Surrogate-model predictions

Compound & Theory & Remark & Result \\
\hline
Sr(001) on Ta2Si(101) (CuAl2 structure) & estimated r2SCAN+rVV10 & this method has passed no lab check, and failed one on pairs that react & interface separation energy 1.64 J/m2 \\
P3121 BeF2(10-11) on F-43m ZnS(110) & estimated r2SCAN+rVV10 & - & work of separation per unit area 0.43 J/m2 \\
cubic NdB6(111) with a cubic ThN(111) overlayer & estimated r2SCAN+rVV10 & - & work of separation per unit area 2.63 J/m2 \\
Fm-3m TaN(100) on I-4 ZnIn2Te4(001) & estimated r2SCAN+rVV10 & this method failed a lab check: work of separation & work of separation per unit area 1.33 J/m2 \\
P4/mmm FePt(101) on P63/m PrBr3(11-20) & estimated r2SCAN+rVV10 & this method failed a lab check: work of separation & work of separation per unit area 0.57 J/m2 \\
I4/mmm Pt2Si(100) on Fm-3m Pt(100) & estimated r2SCAN+rVV10 & - & work of separation per unit area 3.79 J/m2 \\
orthorhombic TcP3(100) with an orthorhombic BeSiN2(010) overlayer & estimated r2SCAN+rVV10 & - & work of separation per unit area 2.04 J/m2 \\
tetragonal TiAl3(112) with a fcc Pt(111) overlayer & estimated r2SCAN+rVV10 & - & work of separation per unit area 5.49 J/m2 \\
rhombohedral CaCO3(0001) with an orthorhombic InOF(100) overlayer & estimated r2SCAN+rVV10 & - & work of separation per unit area 1.29 J/m2 \\
TiO2(112) (I4_1/amd) with an orthorhombic ScGe(010) overlayer & estimated r2SCAN+rVV10 & this method failed a lab check: work of separation & work of separation per unit area 1.82 J/m2 \\
orthorhombic NiGe(101) with an orthorhombic BaPd(111) overlayer & estimated r2SCAN+rVV10 & - & work of separation per unit area 2.13 J/m2 \\
xenotime TbPO4(110) with a hexagonal Pt2B(0001) overlayer & estimated r2SCAN+rVV10 & this method failed a lab check: work of separation & work of separation per unit area 1.06 J/m2 \\